Estimated by a model fitted to DFT

Calculations on a pair made of substitutional F on the Si site and substitutional vanadium on the Si site in 4H-SiC with ML-estimated HSE06 yield a binding energy (positive if they attract) (Fermi level at the valence band's top) of -0.53 eV.
Calculations on Si on N's site next to interstitial K in wurtzite GaN (P63mc) with ML-predicted HSE06 yield a binding energy (positive if they attract) (between neutral defects) of 2.48 eV.
With ML-predicted HSE06, we obtain for N at a site normally held by P in the first coordination shell of the Li_i defect in zinc-blende InP a pair binding energy for a Fermi level at mid-gap of 0 eV.
Calculations on phosphorus replacing a silicon atom paired with a copper interstitial in c-Si with estimated HSE06 yield a binding energy when E_F lies at the conduction band's bottom of 0.45 eV.
With ML-HSE06, we obtain for the N_O-Se_O pair in rutile GeO2 a binding energy for N_O(0) + Se_O(0) → N_O–Se_O(0) of 0.19 eV.
With surrogate HSE06, we obtain for a single Be atom replacing Hf paired with the Y-on-Hf substitution at nearest-neighbour distance in baddeleyite-type HfO2 a E_B (neutral) of 1.48 eV.
Calculations on a complex of N in place of one Ge atom and Pd substituting for Ge in diamond-cubic Ge (Fd-3m) with surrogate HSE06 yield a binding energy associated with N_Ge(+1) + Pd_Ge(0) → N_Ge–Pd_Ge(+1) of 1.13 eV.